{"formula": "amorphous As19Ge41La28S12", "xc": "ML-r²SCAN+rVV10", "remark": "a learned potential made the glass", "ΔE_form [eV per atom]": -0.82}
{"formula": "BeMoO4", "sg": "P2/c", "case": "interstitial H", "xc": "ML-DD-RSH-CAM", "remark": "further charges may be stable", "E(0/+1) - E_VBM [eV]": 3.43}
{"formula": "Cs3K3Zn6Sb4As2", "sg": "P2_1", "case": "calculated at 300 K", "xc": "ML-r²SCAN+rVV10", "lattice thermal conductivity κl in the absence of isotopic disorder [W/m-K]": 0.72}
{"formula": "interface between GaRu and Al2O3", "xc": "ML-r2SCAN", "remark": "a learned potential made the glass", "unrelaxed interfacial separation energy per unit area [J/m^2]": 0.84}
{"formula": "amorphous Al0.9P0.1O1.6 on 4H-SiC", "xc": "ML-r²SCAN with hybrid band edges", "remark": "a learned potential made the glass; this method failed a lab check", "CBO (Al0.9P0.1O1.6 relative to 4H-SiC) [eV]": 1.34}
{"formula": "chromium iron boride Cr2FeB2", "sg": "P4/mbm", "case": "(100) slab", "xc": "ML-r2SCAN", "vacuum work function [eV]": 4.42}
{"formula": "cesium nickel telluride Cs2Ni3Te4", "sg": "Fmmm", "xc": "ML-r²SCAN+rVV10", "predicted E_gap [eV]": 0.60}
{"formula": "amorphous Hf–Al–O–N (33.2 at.% Hf, 4.1 at.% Al, 42.6 at.% O and 20 at.% N)", "xc": "ML-r²SCAN+rVV10", "remark": "a learned potential made the glass", "density [g/cm³]": 9.40}
{"formula": "HoPdCu2", "sg": "Cmcm", "case": "(010) surface", "xc": "ML-r2SCAN", "surface energy σ [J/m^2]": 1.36}
{"formula": "lanthanum copper telluride LaCuTe2", "sg": "R-3m", "xc": "ML-r²SCAN+rVV10", "bulk modulus [GPa]": 39.3}
{"formula": "amorphous Al90B10 oxide", "xc": "ML-r²SCAN+rVV10", "remark": "a learned potential made the glass", "ΔE_form [eV per atom]": -3.15}
{"formula": "lead strontium silver selenide PbSrAg2Se4", "sg": "I4/mmm", "xc": "ML-r2SCAN", "ωp [eV]": 2.59}
{"formula": "In2TeSb(211) surface", "sg": "I-42d", "xc": "ML-r²SCAN+rVV10", "surface energy σ [J/m^2]": 0.41}
{"formula": "BiGaO3/KTaO3 on Ba0.5Pb0.5TiO3(001)", "xc": "an ML model of a dielectric-dependent hybrid+SOC", "remark": "this method failed a lab check", "valence band discontinuity ΔEv (positive if higher in BiGaO3) [eV]": 0.91}
{"formula": "W (110) on calcite-type CaCO3 (10−14)", "xc": "ML-r²SCAN+rVV10 with HSE06 band edges", "n-type barrier height [eV]": 3.24}
{"formula": "amorphous Ge–Si–O (17 at.% Ge, 16.3 at.% Si and 66.7 at.% O)", "xc": "ML-r²SCAN+rVV10", "remark": "a learned potential made the glass", "elastic modulus [GPa]": 55}
{"formula": "R-3c Al2O3(0001) on Cm AlGa3N4(010) [wurtzite (11-20)]", "xc": "ML-r²SCAN+rVV10 with HSE06 band edges", "valence band discontinuity ΔEv (positive if higher in Al2O3) [eV]": -1.77}
{"formula": "U(BH4)3", "sg": "Fm-3c", "xc": "ML-r2SCAN", "mh [m_0]": 12.5}
{"formula": "intermetallic Cu2Ni4Ir6Rh3", "sg": "C2/m", "xc": "ML-r²SCAN+rVV10", "modulus of rigidity (G) [GPa]": 141}
{"formula": "Pd3Al on amorphous ZrO2 with 7 O/nm² between them", "xc": "ML-r2SCAN", "remark": "a learned potential made the glass", "unrelaxed interfacial separation energy per unit area [J/m^2]": 3.74}
{"formula": "iron nickel antimonide FeNi4Sb2", "sg": "C2/m", "xc": "ML-r2SCAN", "bulk modulus [GPa]": 139}
{"formula": "cobalt hafnium tungsten oxide CoHfWO6", "sg": "P4_2nm", "xc": "ML-r2SCAN", "ε∞": 5.63}
{"formula": "antimony in silver at 700 K", "xc": "ML-r2SCAN", "ΔG_seg (bulk → GB) [eV]": -0.16}
{"formula": "CuRhGeS4", "sg": "Imma", "xc": "ML-r²SCAN+rVV10", "effective mass of electrons [m_0]": 0.47}
{"formula": "GdV3O9", "sg": "C2/c", "case": "(100) surface, from the bulk band edges", "xc": "ML-HSE06", "ionisation energy [eV]": 9.31}
{"formula": "GdCrBr6", "sg": "C2", "xc": "ML-HSE06", "predicted E_gap [eV]": 3.13}
{"formula": "tin actinium cobalt boride SnAcCo6B4", "sg": "Pmmm", "xc": "ML-r2SCAN", "bulk modulus [GPa]": 193}
{"formula": "Zr10Sn3Ir2N5", "sg": "R3m", "case": "neutral N vacancy, N-rich", "xc": "ML-r2SCAN", "E_form [eV]": 3.65}
{"formula": "intermetallic Co2RhAl8", "sg": "Immm", "xc": "ML-r2SCAN", "ωp [eV]": 3.50}
{"formula": "amorphous Ta70Si18Al12 oxide", "xc": "ML-r²SCAN+rVV10", "remark": "a learned potential made the glass", "density [g/cm³]": 6.15}
{"formula": "amorphous Nd0.5Mg0.5O0.76N0.33 on 4H-SiC", "xc": "ML-r²SCAN with hybrid band edges", "remark": "a learned potential made the glass; this method failed a lab check; 4f levels left out", "CBO (Nd0.5Mg0.5O0.76N0.33 relative to 4H-SiC) [eV]": -0.50}
{"formula": "tetragonal TaO2 (100) contact on orthorhombic BaCO3 (101)", "xc": "ML-r²SCAN+rVV10 with HSE06 band edges", "remark": "this method failed a lab check", "n-type barrier height [eV]": 2.83}